LiMg₄CoF₁₂ in P2₁/m, No. 11; ML-HSE; predicted bandgap 4.18 eV
CdS₂O₂N₂H₆I₂ in P-1, No. 2; ML-DD-r2SCANH with spin-orbit coupling; predicted bandgap 4.42 eV
FrMg₄P₃ in P4/mmm, No. 123; ML-HSEsol; predicted bandgap 1.96 eV
Sr₂ZnS₃ in Pnma, No. 62; ML-HSE; predicted bandgap 3.37 eV
KGaO₂ in R3, No. 146; ML-HSE; predicted bandgap 4.59 eV
C₇H₁₁MnN₅O₇ in P-1, No. 2; ML-HSE; predicted bandgap 3.36 eV
Na7Al2Sb5 in P21/m; ML-HSE; predicted bandgap 0.84 eV
Ti6Al4Rh2O21 in Fd-3m; ML-DD-r2SCANH; predicted bandgap 3.37 eV
DyZnAsO in R-3m, No. 166; ML-HSE (remark: 4f levels left out); predicted bandgap 1.54 eV
Cu₄Si in Imma, No. 74; ML-HSE; predicted bandgap 0.00 eV
C₂₁H₁₄N₄ in P-1, No. 2; ML-HSE; predicted bandgap 2.58 eV
CoP₂ in Pbca, No. 61; ML-HSE; predicted bandgap 0.80 eV
ZnSc₅S₈ in F-43m, No. 216; ML-HSE; predicted bandgap 0.00 eV
Ni₅RhPt₆ in Immm, No. 71; ML-HSE; predicted bandgap 0.00 eV
C7H11BrO7 in P21; ML-HSE; predicted bandgap 5.58 eV
Lu₈Sc₃U₇C₇N₁₄O₂₀ in C2, No. 5; ML-HSE; predicted bandgap 1.97 eV
AuSbS₃ in C2/m, No. 12; ML-HSE; predicted bandgap 0.33 eV
KAgF₂ in Pnma, No. 62; ML-HSE; predicted bandgap 3.28 eV
La12Th4Si5Ge15 in I4/m; ML-HSE; predicted bandgap 0.00 eV
MgRh₄S₈ in P1, No. 1; ML-HSE; predicted bandgap 1.09 eV
KLaAg2B2S6 in P1; ML-HSE; predicted bandgap 2.85 eV
ZnTeSeO₆ in P-31c, No. 163; ML-HSE; predicted bandgap 2.83 eV
BeCd₂S₃ in P-1, No. 2; ML-DD-r2SCANH with spin-orbit coupling; predicted bandgap 3.44 eV
AuGaGe in F-43m, No. 216; ML-HSE; predicted bandgap 0.00 eV
FePSiO₅ in Cc, No. 9; ML-HSE; predicted bandgap 3.72 eV
RbCuSiS₄ in I4/mcm, No. 140; ML-HSE; predicted bandgap 1.93 eV
MoSi63 in P6/mmm; ML-HSE; predicted bandgap 0.85 eV
Ba₈Sn₁₅SbO₄₈ in P312, No. 149; ML-HSE; predicted bandgap 0.12 eV
CdZn3Ge4N8 in P-4; ML-HSE; predicted bandgap 2.67 eV
Mg₂Cu(PO₄)₂ in P2₁/c, No. 14; ML-HSE; predicted bandgap 4.16 eV
In₂RuO₆ in P4₂/mnm, No. 136; ML-HSE; predicted bandgap 1.02 eV
SrP₄ in P2₁/c, No. 14; ML-HSE; predicted bandgap 1.14 eV